amorphous Nb0.8Ti0.2O2.4 on monolayer MoSe2 | ML-r²SCAN with hybrid band edges (remark: a learned potential made the glass; this method failed a lab check) | electron barrier: -0.10 eV
amorphous Hf53W33La7Al7 oxide | ML-r²SCAN with HSE06's shift (remark: a learned potential made the glass; this method failed a lab check) | predicted Tauc gap: 4.24 eV